Surrogate-model predictions

wurtzite GaN, extra, interstitial Cu atom next to a N_i interstitial | ML-HSE06 | stabilization energy of the pair in Cu_i(+2) + N_i(+1) → Cu_i–N_i(+3) -0.67 eV
monoclinic HfO2 (P21/c), Be on the Hf sublattice with the S_O substitutional defect as its nearest neighbour | ML-predicted HSE06 | association energy for Be_Hf(-2) + S_O(+4) → Be_Hf–S_O(+2) 5.31 eV
zinc-blende GaAs, Re at a site normally held by Ga and S substituting for As on neighbouring sites | ML-estimated HSE06 | binding energy (positive if they attract) (Re_Ga(+1) + S_As(+1) → Re_Ga–S_As(+2)) -0.19 eV
4H-SiC, Bi on C's site next to Mg on Si's site | surrogate HSE06 | binding energy (positive if they attract) (between neutral defects) 4.12 eV
monoclinic ZrO2, Li_Zr-Te_O complex | estimated HSE06 | binding energy (positive if they attract) (between neutral defects) 4.52 eV
Hf0.5Zr0.5O2 in hafnia's polar orthorhombic form, with Hf and Zr in alternate (001) planes, Ti replacing a Hf atom next to an extra, interstitial Cr atom | ML-HSE06 | binding energy (positive if they attract) (Fermi level at the conduction band's bottom) -0.09 eV
alpha-quartz SiO2 (P3221), Sc on Si's site next to interstitial Li | ML-estimated HSE06 | binding energy, neutral complex from neutral partners 7.43 eV
bixbyite In2O3 (Ia-3), Be_In-Ti_In pair | ML-predicted HSE06 | reaction energy gain for Be_In(-1) + Ti_In(+1) → Be_In–Ti_In(0) 0.48 eV
cubic Sc2O3, W_Sc-Cu_i complex | ML-HSE06 | binding energy (positive if they attract) (W_Sc(0) + Cu_i(+1) → W_Sc–Cu_i(+1)) 0.66 eV
beta-Ga2O3 (C2/m), Mo substituting for Ga next to substitutional Mn on the Ga site | surrogate HSE06 | defect-pair binding energy for Mn_Ga(-1) + Mo_Ga(0) → Mn_Ga–Mo_Ga(-1) 0.13 eV
silicon, nearest-neighbor pair of Sn on the Si site and Pd substituting for Si | ML-HSE06 | complex binding energy for total charge -1 0.13 eV
sapphire (Al2O3), Na_Al-Si_O pair | ML-estimated HSE06 | binding energy (positive if they attract) (Na_Al(-2) + Si_O(-1) → Na_Al–Si_O(-3)) -0.49 eV